Calculated results with some random noise added

{"formula": "alpha-Al2O3", "sg": "R-3c", "case": "C on Al's site next to Cl on O's site", "xc": "approximate HSE06 hybrid DFT", "remark": "a lower state of C_Al–Cl_O(+3) may be missing; C_Al–Cl_O can rearrange into a lower defect", "pairing energy for C_Al (q = +2) + Cl_O (q = +1) ⇌ (C_Al–Cl_O) (q = +3) (isolated defects minus complex) [eV]": 1.15}
{"formula": "alpha-quartz SiO2", "sg": "P3221", "case": "S on O's site next to interstitial Cu", "xc": "approximate HSE06 hybrid DFT", "pairing energy for EF = Ev + Eg/2 (isolated defects minus complex) [eV]": 0.47}
{"formula": "wurtzite AlN", "sg": "P63mc", "case": "C on N's site next to Ca on Al's site", "xc": "approximate HSE06 hybrid DFT", "pairing energy for C_N (q = -1) + Ca_Al (q = -1) ⇌ (C_N–Ca_Al) (q = -2) (isolated defects minus complex) [eV]": -0.72}
{"formula": "ZB GaAs", "case": "Ga–Zn complex (Ga_As–Zn_Ga)", "xc": "approximate HSE06 hybrid DFT", "E(+1/0) - E_VBM [eV]": -0.1}
{"formula": "baddeleyite-type HfO2", "case": "Ba–La complex (Ba_Hf–La_Hf)", "xc": "approximate HSE06 hybrid DFT", "remark": "the host may rearrange around Ba_Hf–La_Hf(-1)", "E(−1/−3) - E_VBM [eV]": 1.73}
{"formula": "rutile SnO2", "sg": "P42/mnm", "case": "Al on Sn's site next to F on O's site", "xc": "approximate HSE06 hybrid DFT", "E(+1/0) - E_VBM [eV]": 0.63}
{"formula": "hexagonal GaN", "case": "C–vacancy complex (C_N–V_N)", "xc": "approximate HSE06 hybrid DFT", "E(+2/0) - E_VBM [eV]": 1.36}
{"formula": "molybdenite (MoS2)", "sg": "P63/mmc", "case": "C–Se complex (C_S–Se_S)", "xc": "approximate HSE06 hybrid DFT", "remark": "C_S–Se_S(-1) has its parts in two layers", "E(0/−1) - E_VBM [eV]": 0.91}